# ML estimates for possibly hypothetical materials (not simulated directly)

[ML-r²SCAN+rVV10] Sn3In6Al9KAs18 (Pnma, No. 62): average lattice thermal conductivity κL at room temperature without isotope scattering (Boltzmann transport equation, r2SCAN) = 2.89 W m-1 K-1